Surrogate-model predictions

Calculations on a nearest-neighbor Ag_{Hf}–Y_{Hf} pair in monoclinic hafnium oxide [P21/c] with ML-HSE06 yield an E_bind for neutral defects (energy cost of separating the pair) of 0.86 eV.
With ML-HSE06, we obtain for C on Si's site next to Y on Si's site in α-quartz SiO2 [P3221] an E_bind for Fermi level at the conduction band minimum (energy cost of separating the pair) of 0.75 eV.
With ML-HSE06, we obtain for vanadium replacing silicon paired with a native carbon interstitial in beta-silicon carbide an E_bind for Fermi level at the valence band maximum (energy cost of separating the pair) of 0.68 eV.
Calculations on a nearest-neighbor Ge_{C}–Na_{C} pair in carbon (C) [Fd-3m] with estimated HSE06 yield an E_bind for Fermi level in the middle of the gap (energy cost of separating the pair) of 2.78 eV.